Values estimated by a neural network for possibly hypothetical materials (not first-principles results).

thallium platinum fluoride Tl₂PtF₆ (#62) | ML-r2SCAN+rVV10 (remark: without LO-TO splitting) | maximum zone-center phonon frequency (no LO-TO splitting): 596 cm⁻¹
Rb₂Ge₄TeSe₄S (#2) | ML-r2SCAN+rVV10 (remark: without LO-TO splitting) | maximum zone-center phonon frequency (no LO-TO splitting): 343 cm⁻¹
CaSr₄BaAs₂P₂ (#2) | ML-r2SCAN (remark: without LO-TO splitting) | maximum zone-center phonon frequency (no LO-TO splitting): 264 cm⁻¹
Si₅H₁₆C₅O₂ (#4) | ML-r2SCAN+rVV10 (remark: without LO-TO splitting) | maximum zone-center phonon frequency (no LO-TO splitting): 3285 cm⁻¹
LiSb2H4F15 (Ibam) | ML-r2SCAN (remark: without LO-TO splitting) | maximum zone-center phonon frequency (no LO-TO splitting): 2845 cm⁻¹
sodium metaphosphate (NaPO₃) (#148) | ML-r2SCAN (remark: without LO-TO splitting) | maximum zone-center phonon frequency (no LO-TO splitting): 1063 cm⁻¹
ZrHfSr₂Se₂O₄ (#14) | ML-r2SCANh (remark: without LO-TO splitting) | maximum zone-center phonon frequency (no LO-TO splitting): 794 cm⁻¹
strontium magnesium tungstate (Sr₂MgWO₆) (#14) | ML-r2SCAN (remark: without LO-TO splitting) | maximum zone-center phonon frequency (no LO-TO splitting): 850 cm⁻¹
silver palladium zirconium fluoride Ag₂PdZrF₈ (#17) | ML-r2SCAN (remark: without LO-TO splitting) | maximum zone-center phonon frequency (no LO-TO splitting): 575 cm⁻¹
Sn₂Sm₄Se₅S₅ (#55) | ML-r2SCAN (remark: without LO-TO splitting) | maximum zone-center phonon frequency (no LO-TO splitting): 330 cm⁻¹
strontium vanadium oxide Sr₃VO₅ (#1) | ML-r2SCAN+U (remark: without LO-TO splitting) | maximum zone-center phonon frequency (no LO-TO splitting): 756 cm⁻¹
AgLa2VO6 (P-1) | ML-r2SCAN (remark: without LO-TO splitting) | maximum zone-center phonon frequency (no LO-TO splitting): 858 cm⁻¹
Zn4B6O12Se (I-43m) | ML-r2SCAN (remark: without LO-TO splitting) | maximum zone-center phonon frequency (no LO-TO splitting): 1075 cm⁻¹
BiBaO₂Cl (#63) | ML-r2SCAN (remark: without LO-TO splitting) | maximum zone-center phonon frequency (no LO-TO splitting): 556 cm⁻¹
strontium neodymium tantalum oxide Sr₂NdTaO₆ (#14) | ML-r2SCAN (remark: without LO-TO splitting) | maximum zone-center phonon frequency (no LO-TO splitting): 785 cm⁻¹
barium manganese molybdenum oxide BaMnMoO₆ (#149) | ML-r2SCAN (remark: without LO-TO splitting) | maximum zone-center phonon frequency (no LO-TO splitting): 754 cm⁻¹
praseodymium yttrium titanium oxide PrYTi₃O₉ (#62) | ML-r2SCAN+rVV10 (remark: without LO-TO splitting) | maximum zone-center phonon frequency (no LO-TO splitting): 832 cm⁻¹
Ba2MgTi2O7 (C2/c) | ML-r2SCAN (remark: without LO-TO splitting) | maximum zone-center phonon frequency (no LO-TO splitting): 830 cm⁻¹
calcium cadmium arsenide Ca₂CdAs₂ (#36) | ML-r2SCAN+rVV10 (remark: without LO-TO splitting) | maximum zone-center phonon frequency (no LO-TO splitting): 239 cm⁻¹
AgGa₂LiBa₂O₆ (#9) | ML-PBE0 (remark: without LO-TO splitting) | maximum zone-center phonon frequency (no LO-TO splitting): 739 cm⁻¹
barium magnesium vanadium fluoride BaMg₃VF₁₂ (#5) | ML-r2SCAN+U (remark: without LO-TO splitting) | maximum zone-center phonon frequency (no LO-TO splitting): 631 cm⁻¹
Si₅Pb₃O (#193) | ML-r2SCAN (remark: without LO-TO splitting) | maximum zone-center phonon frequency (no LO-TO splitting): 681 cm⁻¹
Sn₉Nb₄B₁₂O₃₇ (#14) | ML-r2SCAN (remark: without LO-TO splitting) | maximum zone-center phonon frequency (no LO-TO splitting): 1443 cm⁻¹
AgNbCl3 (R3m) | ML-r2SCAN (remark: without LO-TO splitting) | maximum zone-center phonon frequency (no LO-TO splitting): 339 cm⁻¹